Machine-learning estimates, not calculations

Formula & Symmetry & System & Method & Migration barrier [eV] \\
\hline
ZnSe & F-43m, no. 216 & Re interstitial migration, zinc-blende, +2 charge state & ML-predicted HSE06 hybrid DFT & 1.13 \\
SiC & F-43m, no. 216 & Hf interstitial migration, 3C, +1 charge state & ML-predicted r2SCAN meta-GGA & 1.83 \\
ZrO2 & P2_1/c, no. 14 & Pd interstitial migration, monoclinic, +4 charge state & ML-estimated r2SCAN meta-GGA & 3.28 \\
GaP & F-43m, no. 216 & C interstitial migration, zinc-blende, -2 charge state & estimated r2SCAN meta-GGA & 1.12 \\